Estimates, from a fitted model

For each compound: ML-estimated work function Φ [eV]; ML-estimated Debye temperature [K]
CaS₈Y₄ 4.4, 320
C₀.₉₇B₀.₀₃ 4.9, 1668
PdBrI 5.0, 123
CaHg2P2 4.6, 216
Eu2S3 4.3, 264
Zn₀.₁₉Sn₁.₈₁N₂ 4.8, 386
Cr₂F₁₂RhSr₂ 5.1, 356
Ba₀.₁₈Sr₀.₈₂TiO₃ 4.3, 495